Estimated by a model fitted to DFT

ML-estimated r2SCAN+rVV10 gives Cmcm VB(010) on P42/mnm RuO2(101) a work per unit area to separate the interface into two free surfaces of 4.5 J/m^2.
ML-estimated r2SCAN+rVV10 predicts that B1 MgO(100) on cubic ZrOS(100) has a work per unit area to separate the interface into two free surfaces of 1.4 J/m^2.
ML-estimated r2SCAN+rVV10 predicts that oP10-CrB4(101) on face-centered cubic Rh(110) has a work per unit area to separate the interface into two free surfaces of 4.1 J/m^2.
ML-estimated r2SCAN+rVV10 gives a Cd(0001) coating on Pd2Si(11−21) (Fe2P structure) (remark: this method has passed no lab check, and failed one on pairs that react) a reversible work per unit area to separate the interface into two free surfaces of 1.8 J/m^2.
ML-estimated r2SCAN+rVV10 gives RuAl(110) on LaAlO3(11−20) (rhombohedral perovskite structure) (remark: this method failed a lab check: a work of adhesion's change between two substrates) a reversible work per unit area to separate the interface into two free surfaces of 1.7 J/m^2.
ML-estimated r2SCAN+rVV10 predicts that P6/mmm MgB2(10-11) on Fm-3m NaI(110) (remark: this method failed a lab check: work of separation) has a work per unit area to separate the interface into two free surfaces of 0.5 J/m^2.
ML-estimated r2SCAN+rVV10 predicts that cubic RhSi(110) on tetragonal NbPd3(001) has a work per unit area to separate the interface into two free surfaces of 4 J/m^2.
ML-estimated r2SCAN+rVV10 predicts that a Ga(010) coating on LiAlO2(100) (γ-LiAlO2 structure) (remark: this method failed a lab check: a work of adhesion's change between two substrates) has a reversible work per unit area to separate the interface into two free surfaces of 0.3 J/m^2.
ML-estimated r2SCAN+rVV10 predicts that cubic NbC(100) on matlockite-type BaHBr(001) (remark: this method failed a lab check: work of separation) has a work per unit area to separate the interface into two free surfaces of 0.5 J/m^2.
ML-estimated r2SCAN+rVV10 predicts that body-centered cubic Mo(110) on monoclinic LaNbO4(22-1) (remark: this method failed a lab check: work of separation) has a work per unit area to separate the interface into two free surfaces of 1.6 J/m^2.
ML-estimated r2SCAN+rVV10 predicts that cubic LaCd(111) on half-Heusler YPtSb(100) (remark: this method failed a lab check: work of separation) has a work per unit area to separate the interface into two free surfaces of 2 J/m^2.
ML-estimated r2SCAN+rVV10 gives a Cd(0001) coating on TiO2(101) (rutile structure) (remark: this method failed a lab check: a work of adhesion's change between two substrates) a reversible work per unit area to separate the interface into two free surfaces of 0.6 J/m^2.
ML-estimated r2SCAN+rVV10 predicts that trigonal CaCd2Sb2(0001) on rhombohedral KLaTe2(0001) has a work per unit area to separate the interface into two free surfaces of 0.5 J/m^2.
ML-estimated r2SCAN+rVV10 gives tetragonal MoSi2(001) on cubic ScAl3(100) a work per unit area to separate the interface into two free surfaces of 2.7 J/m^2.
ML-estimated r2SCAN+rVV10 predicts that orthorhombic Ir2Si(010) on tetragonal NbPd3(001) has a work per unit area to separate the interface into two free surfaces of 5.1 J/m^2.
ML-estimated r2SCAN+rVV10 gives trigonal MgO2H2(0001) on tetragonal SnO(001) a work per unit area to separate the interface into two free surfaces of 0.2 J/m^2.
ML-estimated r2SCAN+rVV10 predicts that cubic NbC(100) on TiSi2(021) [Cmcm] has a work per unit area to separate the interface into two free surfaces of 1.7 J/m^2.
ML-estimated r2SCAN+rVV10 gives P4/mmm CoPt(001) on Fm-3m SrO(100) (remark: this method failed a lab check: work of separation) a work per unit area to separate the interface into two free surfaces of 0.8 J/m^2.
ML-estimated r2SCAN+rVV10 gives Cmcm HfSi2(021) on Fm-3m ThN(100) a work per unit area to separate the interface into two free surfaces of 2 J/m^2.
ML-estimated r2SCAN+rVV10 predicts that P63/mmc Er(0001) on Cmcm Hf3AlN(001) has a work per unit area to separate the interface into two free surfaces of 2.8 J/m^2.
ML-estimated r2SCAN+rVV10 predicts that cubic V3Ge(111) on Fe2P-type Pd2Si(0001) has a work per unit area to separate the interface into two free surfaces of 4.6 J/m^2.
ML-estimated r2SCAN+rVV10 predicts that trigonal La2O3(0001) on rhombohedral TlBiS2(0001) has a work per unit area to separate the interface into two free surfaces of 0.3 J/m^2.
ML-estimated r2SCAN+rVV10 predicts that pyrite-type PdAs2(110) on hexagonal ScB2(10-11) has a work per unit area to separate the interface into two free surfaces of 2.3 J/m^2.
ML-estimated r2SCAN+rVV10 predicts that L12-ordered CuAu3(100) on cubic HfN(100) has a work per unit area to separate the interface into two free surfaces of 2.5 J/m^2.